Estimated by a model fitted to DFT

Cmcm NaAlF4(010) on F-43m CdS(110) by ML-estimated r2SCAN+rVV10 → work of separation W_sep 0.26 J/m2
Cu2SnTe3(010)/Bi2Te2S(0001) by ML-estimated r2SCAN+rVV10 (remark: this method failed a lab check: work of separation) → work of separation W_sep 0.22 J/m2
AlNbO4(110)/ZrS3(001) by ML-estimated r2SCAN+rVV10 → work of separation W_sep 0.38 J/m2
Fe3C(110)/PtSi(101) by ML-estimated r2SCAN+rVV10 → work of separation W_sep 3.02 J/m2
CuAu3(100)/Ca(100) by ML-estimated r2SCAN+rVV10 → work of separation W_sep 3.01 J/m2
Pnnm PtGe2(110) on R-3m TlBiTe2(01-12) by ML-estimated r2SCAN+rVV10 (remark: this method failed a lab check: work of separation) → work of separation W_sep 0.73 J/m2
ThO2(110) (fluorite type) with a CuAu(101) overlayer by ML-estimated r2SCAN+rVV10 (remark: this method failed a lab check: a work of adhesion's change between two substrates) → work of separation W_sep 0.98 J/m2
Pd2B(110)/Ac2O3(0001) by ML-estimated r2SCAN+rVV10 (remark: this method failed a lab check: work of separation) → work of separation W_sep 1.5 J/m2
NiMnSb(110)/LaGa2(10-12) by ML-estimated r2SCAN+rVV10 → work of separation W_sep 2.01 J/m2
WSi2(001)/Zr9S2(001) by ML-estimated r2SCAN+rVV10 → work of separation W_sep 4.21 J/m2
GaAs(100)/IrP3(100) by ML-estimated r2SCAN+rVV10 → work of separation W_sep 1.73 J/m2
Pm-3m LiTl(110) on P63/mmc Ti(10-10) by ML-estimated r2SCAN+rVV10 → work of separation W_sep 2.22 J/m2
HfN(100)/Mo(110) by ML-estimated r2SCAN+rVV10 → work of separation W_sep 3.7 J/m2
LaZn(110)/Na2PtO2(010) by ML-estimated r2SCAN+rVV10 (remark: this method failed a lab check: work of separation) → work of separation W_sep 1.37 J/m2
Pm-3m YPt3(111) on P-6m2 ZrTe(10-11) by ML-estimated r2SCAN+rVV10 → work of separation W_sep 3.23 J/m2
NbC(100)/Mo2C(111) by ML-estimated r2SCAN+rVV10 → work of separation W_sep 2.97 J/m2
ScN(100)/LaOF(001) by ML-estimated r2SCAN+rVV10 → work of separation W_sep 0.91 J/m2
Cmcm ScGe(001) on Pnma Cr3C(011) by ML-estimated r2SCAN+rVV10 → work of separation W_sep 3.55 J/m2
ZrIr3(100)/Pd20Te7(01-12) by ML-estimated r2SCAN+rVV10 → work of separation W_sep 3.75 J/m2
TiAl3(101)/Zr3GeO8(101) by ML-estimated r2SCAN+rVV10 (remark: this method failed a lab check: work of separation) → work of separation W_sep 2.33 J/m2
P63/m Nb3Se4(10-10) on P-4m2 AlInAs2(112) [zincblende (110)] by ML-estimated r2SCAN+rVV10 (remark: this method failed a lab check: work of separation) → work of separation W_sep 0.94 J/m2
LaTaO4(001)/KErTe2(10-14) by ML-estimated r2SCAN+rVV10 → work of separation W_sep 0.73 J/m2
B-terminated ScB2(11−21) (aluminium diboride type) with a Pt3Sn(111) overlayer by ML-estimated r2SCAN+rVV10 (remark: this method has passed no lab check, and failed one on pairs that react) → work of separation W_sep 3.8 J/m2
NbP(001)/ScAl3(100) by ML-estimated r2SCAN+rVV10 → work of separation W_sep 3.77 J/m2
R-3m Bi4Se3(0001) on Cmcm FeAl6(001) by ML-estimated r2SCAN+rVV10 → work of separation W_sep 1.08 J/m2
Fddd BaAu2P4(001) on I41/amd TiO2(101) by ML-estimated r2SCAN+rVV10 → work of separation W_sep 0.66 J/m2
Fm-3m Na2Se(110) on P63mc CdS(11-20) by ML-estimated r2SCAN+rVV10 → work of separation W_sep 0.45 J/m2
Ru2Si(100)/Rh(100) by ML-estimated r2SCAN+rVV10 → work of separation W_sep 4.73 J/m2
Pd(110)/NbGa3(101) by ML-estimated r2SCAN+rVV10 → work of separation W_sep 4.31 J/m2
LiZn(100)/Be(0001) by ML-estimated r2SCAN+rVV10 → work of separation W_sep 2.01 J/m2
Cd(0001) on LiYF4(112) (scheelite structure) by ML-estimated r2SCAN+rVV10 (remark: this method failed a lab check: a work of adhesion's change between two substrates) → work of separation W_sep 0.32 J/m2
LiZn(100)/ZrS3(001) by ML-estimated r2SCAN+rVV10 (remark: this method failed a lab check: work of separation) → work of separation W_sep 1.13 J/m2